- orthorhombic InN4NbZn2 (Pmn2_1): ML-G0W0 with spin-orbit coupling predicted E_gap 3.1 eV
- monoclinic Br2CeCs2I4 (C2/m): ML-HSE06 predicted E_gap 1.8 eV
- Mg7ZnCd4Hg4S16 (C2/m): ML-HSE06 predicted E_gap 2.3 eV
- trigonal Au6ClGe2HI6 (P3m1): ML-HSE06+D3 predicted E_gap 1.6 eV
- tetragonal Cl8GeMn3 (I-42m): ML-HSE06 predicted E_gap 4.3 eV
- rhombohedral Bi2S7Sr4 (R-3m): ML-HSE06 with spin-orbit coupling predicted E_gap 1.3 eV
- orthorhombic MoO5Sr2 (Pnma): ML-HSE06 predicted E_gap 3.7 eV
- monoclinic NiO6PtSr2 (C2/m): ML-HSE06 predicted E_gap 0.1 eV
- orthorhombic NaP3Th2 (Immm): ML-HSEsol predicted E_gap 0.6 eV
- triclinic C15H13BrO5S (P-1): ML-HSE06 predicted E_gap 3.9 eV
- orthorhombic Au2BeSe4Si (I222): ML-G0W0 with spin-orbit coupling predicted E_gap 2.0 eV
- trigonal Cd8MgS8Te (P-31m): ML-HSE06+D3 predicted E_gap 0.7 eV
- monoclinic Au2GeNiSe4 (C2/m): ML-HSE06 predicted E_gap 0.1 eV
- triclinic C6H8N10S2Zn (P-1): ML-HSE06 predicted E_gap 4.6 eV
- Hf3Ni2Mo4N7 (C2/m): ML-HSE06 predicted E_gap 0.0 eV
- C8F9NO3 (P21): ML-HSE06 predicted E_gap 3.8 eV
- triclinic Fe6MnO32P8 (P1): ML-HSE06 predicted E_gap 2.2 eV
- triclinic As2CsRb7Se11 (P-1): ML-HSE06 predicted E_gap 2.1 eV
- rhombohedral Br6CsHg2Rb (R-3): ML-HSE06 predicted E_gap 3.2 eV
- tetragonal Bi2Cs2LaYb (P-4m2): ML-HSE06 predicted E_gap 1.2 eV
- orthorhombic O8PaPb2Pu (Cmmm): ML-HSE06 predicted E_gap 1.7 eV
- orthorhombic FeO6Y3 (Cmc2_1): ML-PBE0 predicted E_gap 5.1 eV
- GeBa7Rh8H48 (P1): ML-HSE06 predicted E_gap 2.7 eV
- triclinic CoHfNaNi2S6Sr (P-1): ML-G0W0 with spin-orbit coupling predicted E_gap 1.0 eV